Values estimated by a neural network for possibly hypothetical materials (not first-principles results)

With ML-r2SCAN+rVV10, we obtain for MgCaSnSe4 in I-4 a formation energy of -1.16 eV/atom. Calculations on aluminum dissolved at low concentration in tin in I4/mmm with ML-r²SCAN yield a heat of solution from its element of 0.45 eV. With ML-HSE06 + spin-orbit coupling, we obtain for the junction between InGaAs (In content 31.25%) and GaAsP (P content 31.25%) grown on In0.375Ga0.625As(001) (remark: this method failed a lab check) a hole barrier from the first layer into the second of -0.04 eV. With ML-r²SCAN, we obtain for NaZnInF6 in P321 a mean lattice thermal conductivity with one isotope of each element at 300 K by the Boltzmann equation in r2SCAN of 1.80 W/(m K). With ML-r2SCAN with hybrid band edges, we obtain for amorphous Ca0.6Hf0.4O1.4 on SiGe (remark: a learned potential made the glass; this method failed a lab check) an electron barrier of 2.00 eV. With ML-r²SCAN, we obtain for a (1110)-oriented BiAu surface in Imma an adsorption energy of N by r2SCAN of 1.75 eV. Calculations on La6MnTe2 in P-62m with ML-r2SCAN+rVV10 yield a plasma frequency of 1.68 eV. Calculations on a (130)-oriented Ba3ReRh surface in Cmcm with ML-r²SCAN yield a work function of 2.30 eV. Calculations on the titanium nitride (100) (Fm-3m)/cesium hexachlorostannate (111) (Fm-3m) interface with ML-r2SCAN+rVV10 with HSE06 band edges (remark: this method failed a lab check) yield an electron barrier of 0.33 eV. With ML-r2SCAN+rVV10, we obtain for Sr2MnS3 in Pnma a mean electron effective mass of 0.73 m_e. With ML-r²SCAN, we obtain for a (001)-oriented Ba3Mg2CdZn3Sb6 surface in P2/m a surface energy of 0.43 J/m2. Calculations on Li in an interstitial position in boron phosphide in F-43m (at the allowed chemical potentials that minimize its formation energy) with ML-r2SCAN with HSE06 band edges (remark: further charges may be stable) yield a formation energy with Fermi level in mid gap of 2.01 eV.